Surrogate-model predictions

ML-r²SCAN+rVV10 run on ruthenium dioxide (100) [P4₂/mnm] on Pd₁₆S₇ (110) [I-43m] finished: work of interfacial separation = 1.81 J/m²
ML-r²SCAN+rVV10 run on scandium digermanide (021) [Cmcm] on Ir₃Si₄ (100) [Pnma] finished: work of interfacial separation = 2.52 J/m²
ML-r²SCAN+rVV10 run on CuPd (110) deposited on germanium dioxide (100) (rutile structure) (remark: this method failed a lab check: a work of adhesion's change between two substrates) finished: work of separation (WoS) = 0.85 J/m²
ML-r²SCAN+rVV10 run on Ta₂Ni (110) [I4/mcm] on ruthenium (0001) [P6₃/mmc] finished: work of interfacial separation = 5.73 J/m²
ML-r²SCAN+rVV10 run on Cu₃Au (111) deposited on molybdenum monoboride (110) (α-MoB type) (remark: this method has passed no lab check, and failed one on pairs that react) finished: work of separation (WoS) = 3.04 J/m²
ML-r²SCAN+rVV10 run on cobalt monogermanide (100) [C2/m] on potassium fluoride (100) [Fm-3m] (remark: this method failed a lab check: work of separation) finished: work of interfacial separation = 0.41 J/m²
ML-r²SCAN+rVV10 run on aluminum (111) [Fm-3m] on discandium carbide (0001) [P-3m1] finished: work of interfacial separation = 2.62 J/m²
ML-r²SCAN+rVV10 run on rubidium fluoride (100) [Fm-3m] on zirconium triselenide (001) [P2₁/m] finished: work of interfacial separation = 0.22 J/m²